formula & theory & remark & estimated E$_{g}$ (with band tails) [eV] \\
\hline
non-crystalline aluminum titanium yttrium silicon oxide (Ti/(Al+Ti+Y+Si) = 0.12, Y/(Al+Ti+Y+Si) = 0.09, Si/(Al+Ti+Y+Si) = 0.06) & ML-r2SCAN & a learned potential made the glass & 3.31 \\
non-crystalline AlSiON (29 at.% Al, 11.3 at.% Si, 47.2 at.% O and 12.5 at.% N) & ML-r2SCAN & a learned potential made the glass & 3.45 \\